Surrogate-model predictions for materials that may not exist (not first-principles results)

Calculations on non-crystalline lanthanum hafnium bismuth oxide (La0.62Hf0.28Bi0.1O1.64) with ML-r2SCAN with HSE06's shift (remark: a learned potential made the glass; this method failed a lab check) yield a predicted optical band gap (Tauc) of 4.1 eV. With ML-r2SCAN meta-GGA, we obtain for a v_{O}^{0} center in LuPa2O6 (P2/m) (O-rich conditions) an E_f of 6.4 eV. Calculations on a Pt_{Mg} center in Mg2HfO4 (C2/m) with ML-r2SCAN with HSE06 band edges (remark: further charges may be stable) yield a (+1/0) defect level above the top of the valence band of 2.6 eV. Calculations on a Se_{Sb} center in Ca5Ga2Sb6 (Pbam) (at the defect's most favorable μ limit) with ML-r2SCAN+rVV10 with HSE06 band edges (remark: further charges may be stable) yield a formation energy with the Fermi level at midgap of 1.1 eV.